Approximate values from a learned model.

[ML-r²SCAN] glassy 88In₂O₃–6Ta₂O₅–6Al₂O₃ (mol%) (remark: a learned potential made the glass): static dielectric constant ε0 = 16.6
[ML-r²SCAN] amorphous B52Al21As19P8 oxide (remark: a learned potential made the glass): static dielectric constant ε0 = 4.72
[ML-r²SCAN] glassy 95La₂O₃–5Ta₂O₅ (mol%) (remark: a learned potential made the glass): static dielectric constant ε0 = 26.8
[ML-r²SCAN] glassy 75.7SnO₂–16.2WO₃–8.1Al₂O₃ (mol%) (remark: a learned potential made the glass): static dielectric constant ε0 = 13.7
[ML-r²SCAN] glassy Zn₂₆Ag₁₀Se₄₂Pb₂₂ (remark: a learned potential made the glass): static dielectric constant ε0 = 20.9
[ML-r²SCAN] glassy 62.6In₂O₃–19.5ZnO–17.9SnO₂ (mol%) (remark: a learned potential made the glass): static dielectric constant ε0 = 15.8
[ML-r²SCAN] glassy 35.3Ta₂O₅–49.6ZrO₂–15Nb₂O₅ (mol%) (remark: a learned potential made the glass): static dielectric constant ε0 = 20.7
[ML-r²SCAN] glassy 79.5TiO₂–20.5Bi₂O₃ (mol%) (remark: a learned potential made the glass): static dielectric constant ε0 = 32.1
[ML-r²SCAN] glassy 36.5Nb₂O₅–54HfO₂–9.5Ta₂O₅ (mol%) (remark: a learned potential made the glass): static dielectric constant ε0 = 19.8
[ML-r²SCAN] glassy AlO₀.₄₈₈N₀.₆₇₄ (remark: a learned potential made the glass): static dielectric constant ε0 = 9.6
[ML-r²SCAN] glassy Si₆₆B₁₉C₁₅ (mass density 2.160 g cm⁻³) (remark: a learned potential made the glass): static dielectric constant ε0 = 18.2
[ML-r²SCAN] glassy Ba₁₂Se₈₈ (remark: a learned potential made the glass): static dielectric constant ε0 = 11.4
[ML-r²SCAN] glassy As₂₅Te₁₀Se₆₅ (remark: a learned potential made the glass): static dielectric constant ε0 = 12.4
[ML-r²SCAN] amorphous S55Zn45 oxide (remark: a learned potential made the glass): static dielectric constant ε0 = 7.29
[ML-r²SCAN] amorphous Lu19Se62Bi19 (remark: a learned potential made the glass): static dielectric constant ε0 = 21.8
[ML-r²SCAN] amorphous Si49Ca31Al20 oxide (remark: a learned potential made the glass): static dielectric constant ε0 = 7.44
[ML-r²SCAN] glassy 65.3La₂O₃–34.7TiO₂ (mol%) (remark: a learned potential made the glass): static dielectric constant ε0 = 25.3
[ML-r²SCAN] glassy Nb₆₀N₄₀ (mass density 2.384 g cm⁻³) (remark: a learned potential made the glass): static dielectric constant ε0 = 17.4
[ML-r²SCAN] glassy Ge₂₅As₂₁Te₅₄ (remark: a learned potential made the glass): static dielectric constant ε0 = 22.3
[ML-r²SCAN] glassy Ag₂₅S₃₆Te₃₉ (remark: a learned potential made the glass): static dielectric constant ε0 = 28.6
[ML-r²SCAN] glassy 35Sc₂O₃–25Y₂O₃–23Ta₂O₅–17Na₂O (mol%) (remark: a learned potential made the glass): static dielectric constant ε0 = 18.3
[ML-r²SCAN] glassy 71.7SnO₂–15.6In₂O₃–12.7BaO (mol%) (remark: a learned potential made the glass): static dielectric constant ε0 = 14.6
[ML-r²SCAN] glassy 49.3La₂O₃–41.8HfO₂–9SiO₂ (mol%) (remark: a learned potential made the glass): static dielectric constant ε0 = 22.9
[ML-r²SCAN] amorphous Si76Y13Sn11 oxide (remark: a learned potential made the glass): static dielectric constant ε0 = 5.98
[ML-r²SCAN] glassy 71.8SiO₂–22.4Al₂O₃–5.8P₂O₅ (mol%) (remark: a learned potential made the glass): static dielectric constant ε0 = 4.70
[ML-r²SCAN] glassy 42.6Al₂O₃–28.7La₂O₃–13.9Y₂O₃–14.8TiO₂ (mol%) (remark: a learned potential made the glass): static dielectric constant ε0 = 16.3
[ML-r²SCAN] amorphous Si85Ta15 oxide (remark: a learned potential made the glass): static dielectric constant ε0 = 4.89
[ML-r²SCAN] amorphous Si37W26Se37 (remark: a learned potential made the glass): static dielectric constant ε0 = 12.0
[ML-r²SCAN] glassy 76ZrO₂–19SnO₂–5WO₃ (mol%) (remark: a learned potential made the glass): static dielectric constant ε0 = 21.0
[ML-r²SCAN] amorphous Hf25Te55As20 (remark: a learned potential made the glass): static dielectric constant ε0 = 21.6
[ML-r²SCAN] glassy 62Al₂O₃–20B₂O₃–18Y₂O₃ (mol%) (remark: a learned potential made the glass): static dielectric constant ε0 = 9.3
[ML-r²SCAN] amorphous Ti62Ta32Nb6 oxide (remark: a learned potential made the glass): static dielectric constant ε0 = 26.0